Estimates for ideal, clean interfaces

formula; theory; remark; interfacial work of separation [J m-2]
orthorhombic WTe2(001) grown on hexagonal NaO(0001); estimated r2SCAN+rVV10; this method failed a lab check: work of separation; 0.38
Ir(001) bonded to Mo2C(101) (ζ-Fe2N structure); estimated r2SCAN+rVV10; this method has passed no lab check, and failed one on pairs that react; 5.05
cubic Laves phase MgCu2(110) grown on hexagonal Ti3Se4(10-10); estimated r2SCAN+rVV10; -; 1.64
cubic ScPt3(110) grown on cubic TiIr3(110); estimated r2SCAN+rVV10; -; 6.19